CuPd(110) on LaAlO3(10−10) (rhombohedral perovskite structure)
functional: ML-r2SCAN+rVV10
remark: this method failed a lab check
interfacial cleavage energy: 1.17 J m-2

trigonal Zr8Sc5GeTe5S3 (#164)
functional: ML-r2SCAN+rVV10
shear modulus of elasticity: 57 GPa

orthorhombic Sr3Mg2Au3As (#63)
functional: ML-r²SCAN
plasma frequency: 2.98 eV

sodium fluoride (100) [Fm-3m] on a lanthanum oxyfluoride (100) [P4/nmm] substrate
functional: ML-r2SCAN+rVV10 with HSE06 band edges
valence-band edge of the film above that of the substrate: -2.73 eV

Y3BO3N2 (P-6m2), (10-11) surface, from the bulk band edges
functional: ML-r²SCAN
IP: 4.32 eV

CuZn/germanium (110)
functional: ML-r²SCAN
interfacial energy: 0.96 J m-2

barium fluoride (111)–iridium (001) interface
functional: ML-r2SCAN+rVV10 with HSE06 band edges
Φ_Bn: 4.16 eV

triclinic La17Sn6MoO36 (#1)
functional: ML-r2SCAN+rVV10
shear modulus of elasticity: 29.4 GPa